Output of a DFT surrogate for real and hypothetical materials:

ML-r²SCAN run on La₂Zn₂In [P4/mbm, tetragonal] finished: G-modulus = 25 GPa
ML-r²SCAN run on RbB3Se3 [P-1] finished: estimated energy band gap = 2.6 eV
ML-r2SCAN+rVV10 with HSE06 band edges run on monolayer α-In2Se3 (octahedral In down) on WSi2(110) (remark: this method failed a lab check) finished: Schottky barrier to the conduction band = -0.5 eV
ML-r²SCAN run on HfZr₂Zn₈Cu₄Ag₄ [I4/mmm, tetragonal] finished: ω_p = 3.9 eV
ML-r²SCAN run on ScPdB₃ (101̄0) surface [P6̄m2, hexagonal] finished: vacuum work function = 4.2 eV
ML-r2SCAN+rVV10 run on Ti13H12O6 [P21] finished: enthalpy of formation = -1.4 eV per atom
ML-r²SCAN run on Ba₂YTi₂N₆ (211) surface [P4/nmm, tetragonal] finished: E_surf = 0.9 J/m^2
ML-r²SCAN run on F solute in Al at 400 K finished: free energy change per solute atom on segregation from the bulk to grain boundaries = -0.8 eV